Surrogate-model predictions

ML-estimated HSE06 predicts that La on Hf's site next to Sr on Hf's site in zircon-type HfSiO4 has a complex binding energy for total charge -3 of -0.63 eV.
estimated HSE06 predicts that Y on Al's site next to interstitial H in α-Al2O3 has a defect-pair binding energy for Y_Al(0) + H_i(+1) → Y_Al–H_i(+1) of 0.31 eV.